Properties predicted by machine learning (not simulated directly):

We ran ML-r2SCAN on amorphous aluminum oxynitride (AlO₁.₃₉N₀.₀₇₃) (remark: a learned potential made the glass) and found that its static dielectric constant ε0 is 9. We ran ML-r2SCAN on amorphous Si44La43Mo13 oxide (remark: a learned potential made the glass) and found that its static dielectric constant ε0 is 14. When amorphous Sn46Ti33Y21 oxide is calculated with ML-r2SCAN (remark: a learned potential made the glass), the static dielectric constant ε0 is 19. We ran ML-r2SCAN on a-Si–Te–S (20 at.% Si, 38 at.% Te and 42 at.% S) (remark: a learned potential made the glass) and found that its static dielectric constant ε0 is 11.